README: all listed values are machine-learned estimates of what the stated method would give and should not be cited as calculations or measurements. Some random noise has been added.

We consider a vacancy decorated with two As and one Ge on adjacent substitutional sites in silicon (remark: all defects neutral), for which the ML-HSE06 total vacancy-dopant binding energy is about 3.9 eV.
If ML-r2SCAN is used for an overlayer of Co(0001) on SiO2(101) (α-cristobalite structure) with 8.6e14 atoms/cm² of C at the buried interface (remark: not checked against measurements), the resulting relaxed film-substrate work of separation is about 0.3 J/m².
With exchange and correlation described by ML-HSE06, the incremental interstitial binding energy for interstitial Cu held at a monovacancy with two In substituted in its first shell in silicon (remark: all defects neutral) is 2.6 eV.
Method: ML-r2SCAN; property: minimum segregation energy (interface minus semiconductor interior, at the most favourable site); structure: interstitial Na at the boundary between Si(001) and a film of amorphous Ga2O3 (remark: an idealized interface; a learned potential made the glass); value: about -3.4 eV.
